Estimates only: a machine-learned model predicted what each named method would give, and no value below is a calculation or measurement. Some random noise has been added.

[ML-HSE06] The binding energy (drop in energy from two distant neutral defects to one neutral pair) for a single Si vacancy directly beside a single vanadium atom replacing Ge in SiGe, ordered as zinc blende (the real alloy is random) is about 2.73 eV.
Here the neutral complex binding energy for the Fe interstitial adjacent to an extra C atom between lattice sites in SiGe (F-43m) is given by ML-HSE06 as 2.2 eV.
Our ML-HSE06 estimate of the interstitial trapping energy for a vacancy with three Sn on neighbouring lattice sites in Ge with the Au_i defect attached (remark: all defects neutral) is 3.2 eV.
If ML-HSE06 is used for the complex formed when one W atom in an interstitial position joins the As4V cluster in silicon (remark: all defects neutral), the resulting stepwise interstitial binding energy is 1.0 eV.
ML-HSE06 puts the neutral binding energy (referenced to the two isolated neutral defects, positive if pairing is favoured) for the 1NN complex of substitutional Ta on the Si site with one Cd atom in place of a host Ge atom in SiGe at 1.3 eV.
With ML-HSE06, the pair stabilization energy (energy saved by combining two neutral defects into a neutral complex) for the nearest-neighbour pair of the Ta_Ge substitutional defect and an interstitial Mo atom in Ge (Fd-3m) is about 1.6 eV.
